Machine-learning estimates for materials that may not exist (not calculations).

crystal	symmetry	theory	DOS effective mass m*_DOS (holes) [m0]
GaSnTaO6	Pna21, no. 33	ML-r2SCAN+rVV10	6
PrAsO4	I41/amd, no. 141	ML-r2SCAN meta-GGA	6
B7AsP6	C2, no. 5	ML-r2SCAN meta-GGA	0.7
Ca4Tl5Cd6Ag5O20	P21, no. 4	ML-r2SCAN meta-GGA	2.4
C26H26BrN3O3	P1, no. 1	ML-r2SCAN+rVV10	11
C7H8O2S	P21/c, no. 14	ML-r2SCAN+rVV10	8
NaGaAs	C2/m, no. 12	ML-r2SCAN meta-GGA	1.1
CaAl2TeO6	P21, no. 4	ML-r2SCAN meta-GGA	8
Al2Co2Mo4O17	Pbam, no. 55	ML-r2SCAN meta-GGA	12
Hf3H3N3S3	P-1, no. 2	ML-r2SCAN+rVV10	1.4
Al5AgPd7S15	P42/m	ML-r2SCAN meta-GGA	3.6
K3BiAs6Se12	P-3	ML-r2SCAN+rVV10	3.5
Pb5V3O12Cl	P63/m, no. 176	ML-r2SCAN meta-GGA	2.4
Ge5Ta3O12F	P63/m, no. 176	ML-r2SCAN meta-GGA	4
Fr3MnH5	I4/mcm, no. 140	ML-r2SCAN+rVV10	1.2
K2ThO3	C222, no. 21	ML-r2SCAN meta-GGA	6
MnCO3	Pnma, no. 62	ML-r2SCAN+U	7
Ag3O2(NO3)2	P21/c, no. 14	ML-r2SCAN meta-GGA	5
Sr4Cu3SnO9	Pm-3n, no. 223	ML-r2SCAN meta-GGA	2.6
AgScS2	P2/m, no. 10	ML-r2SCAN meta-GGA	1.0
LiMnAlF6	P-31c, no. 163	ML-r2SCAN+U	26
Y2O2(O2)	C2/m, no. 12	ML-r2SCAN meta-GGA	5
Ag2PdP2O7	C2/c, no. 15	ML-r2SCAN meta-GGA	6
Ca3Ag2Si4O14	C2/c, no. 15	ML-r2SCAN meta-GGA	9